amorphous scandium yttrium oxynitride (Sc$_{0.83}$Y$_{0.17}$O$_{0.766}$N$_{0.49}$) was studied in ML-r2SCAN+rVV10 (remark: a learned potential made the glass), where its Young's modulus equals 138 GPa.
a-La$_{0.4}$Zn$_{0.38}$Te$_{0.22}$O$_x$ was studied in ML-r2SCAN+rVV10 (remark: a learned potential made the glass), where its Young's modulus equals 65 GPa.
Within ML-r2SCAN+rVV10, a-Te$_{0.45}$Si$_{0.28}$S$_{0.2}$P$_{0.07}$ (remark: a learned potential made the glass) is found to have a Young's modulus of 16.0 GPa.
a-Ta$_{0.76}$Ti$_{0.2}$Ba$_{0.04}$O$_x$ was studied in ML-r2SCAN+rVV10 (remark: a learned potential made the glass), where its Young's modulus equals 92 GPa.
Within ML-r2SCAN+rVV10, a-BLaInO$_x$ (B:La:In = 57:33:10) (remark: a learned potential made the glass) is found to have a Young's modulus of 69 GPa.
Within ML-r2SCAN+rVV10, amorphous silicon zirconium oxynitride (Si$_{0.91}$Zr$_{0.09}$O$_{1.24}$N$_{0.507}$) (remark: a learned potential made the glass) is found to have a Young's modulus of 113 GPa.
amorphous Hf65Lu35 oxynitride with 40% N was studied in ML-r2SCAN+rVV10 (remark: a learned potential made the glass), where its Young's modulus equals 146 GPa.
amorphous indium-selenium (60 at.% In and 40 at.% Se) was studied in ML-r2SCAN+rVV10 (remark: a learned potential made the glass), where its Young's modulus equals 36.4 GPa.
a-Ge$_{0.64}$Al$_{0.15}$Ta$_{0.15}$Ti$_{0.06}$O$_x$ was studied in ML-r2SCAN+rVV10 (remark: a learned potential made the glass), where its Young's modulus equals 60 GPa.
Within ML-r2SCAN+rVV10, a-Te$_{0.48}$Sb$_{0.27}$Se$_{0.19}$Al$_{0.06}$ (remark: a learned potential made the glass) is found to have a Young's modulus of 20.9 GPa.
a-Sb$_{0.34}$Te$_{0.34}$Se$_{0.32}$ was studied in ML-r2SCAN+rVV10 (remark: a learned potential made the glass), where its Young's modulus equals 20.2 GPa.
amorphous N53Ta47 oxide was studied in ML-r2SCAN+rVV10 (remark: a learned potential made the glass), where its Young's modulus equals 67 GPa.